However they are worded, all statements below give machine-learned estimates of the named method's results, not calculations or measurements. Some random noise has been added.

If ML-estimated HSE06 is used for the Au_Ga–Zr_Ga complex in zinc-blende GaAs (No. 216), the resulting binding energy (positive if they attract) (between neutral defects) is 1.5 eV.
At the ML-estimated r2SCAN+rVV10 level, the relaxed work of adhesion for Ir(111) on tetragonal zirconia-type HfO<sub>2</sub>(101) with 1.1e15 atoms/cm² of B trapped beneath the film (remark: this method failed a lab check: a work of adhesion's change between two substrates) is 3.00 J/m^2.
For an interstitial B atom at the interface between IrSn<sub>2</sub> (relaxed from COD 9009019) and Si(110) (remark: an idealized interface), the ML-estimated r²SCAN interfacial segregation energy is -3.3 eV.
The ML-estimated HSE06 value of the sequential binding energy (energy with which the preformed neutral cluster holds one further neutral interstitial) for the Cl interstitial bound to a vacancy with three Zn on neighbouring lattice sites in Si is 5.19 eV.
If ML-estimated HSE06 is used for the complex formed by a substitutional Ba atom and an Ag interstitial defect in silicon-I, the resulting E_bind for neutral pair from neutral constituents (positive means attraction) is 2.7 eV.
According to ML-estimated r²SCAN, the segregation energy (energy change on moving the dopant from inside the semiconductor to its most stable interface site) for a substitutional Al atom located at the Si(001)/TiIr boundary (remark: an idealized interface) equals about -1.4 eV.
The ML-estimated r²SCAN relaxed work of separation (cost per unit area of detaching the film, with the impurity on the more favourable face) for Bi(0001) on AlN(10-10) with 4.6 atoms of S per square nanometre where the two meet (remark: not checked against measurements) is about 0.43 J/m^2.
ML-estimated HSE06 | Sn on Ge's site next to Sr on Si's site in zinc-blende SiGe (F-43m, an ordered alloy) | association energy (neutral defects, positive means attraction) | 0.3 eV
With exchange and correlation described by ML-estimated r2SCAN+rVV10, the relaxed work of separation (cost per unit area of detaching the film, with the impurity on the more favourable face) for the Al<sub>3</sub>Sc(111)-on-B-terminated VB<sub>2</sub>(0001) interface carrying 12.1 atoms of Cl per square nanometre (remark: this method has passed no lab check, and failed one on pairs that react) is 0.49 J/m^2.
Here the binding energy (positive if they attract) (between neutral defects) for Se on Si's site next to interstitial Au in diamond cubic Si (Fd-3m) is given by ML-estimated HSE06 as 0.7 eV.
This section concerns the W(110)/polar orthorhombic hafnia-type HfO<sub>2</sub>(110) interface with Ti at 0.64 monolayer coverage (remark: not checked against measurements), whose work of separation in ML-estimated r²SCAN is 2.17 J/m^2.
Our ML-estimated r2SCAN+rVV10 estimate of the work of adhesion (energy per area to part the interface into relaxed surfaces, leaving the impurity where the energy is lower) for an overlayer of Re(0001) on TaN-terminated ε-TaN-type TaN(11-21) with 6.7 atoms of C per square nanometre at the buried interface (remark: this method has passed no lab check, and failed one on pairs that react) is about 3.5 J/m^2.
For reference, the ML-estimated HSE06 binding energy (cost of moving the two defects far apart, all species neutral) for the 1NN complex of an added O atom on top of the layer with substitutional O on the Se site in 1L MoSe<sub>2</sub> is 0.3 eV.
In the case of the Sc<sub>0.9</sub>Hf<sub>0.1</sub>O<sub>1.55</sub>/Si(001) interface with one B atom in an interstitial position (remark: an idealized interface; a learned potential made the glass), the interfacial dopant segregation energy from ML-estimated r²SCAN is -3.2 eV.
For the segregation energy (minimum dopant energy over interface sites minus its energy within the semiconductor) for interstitial Co at the buried interface of Pb (fcc)-covered Si(001) (remark: an idealized interface), the ML-estimated r²SCAN value is -1.4 eV.
The ML-estimated r2SCAN+rVV10 functional places the work of separation (relaxed, with the impurity staying on whichever surface gives the lower energy) for the Ca(111)/TiN(110) junction incorporating N impurities at 3.0e14 cm⁻² (remark: this method has passed no lab check, and failed one on pairs that react) at 3.1 J/m^2.
As for Pb(001)/Si-terminated Mo<sub>3</sub>Si(110) with 2.5 atoms of S per square nanometre between film and substrate (remark: not checked against measurements), the relaxed film-substrate work of separation with ML-estimated r²SCAN comes out at 0.3 J/m^2.
